Estimates, from a fitted model

Keep in mind that the ML-estimated volume per atom of Li₅As₂ (R3̄m) is 16.5 Å³ per atom. Keep in mind that the ML-estimated volume per atom of RuYbSi is 16.8 Å³ per atom.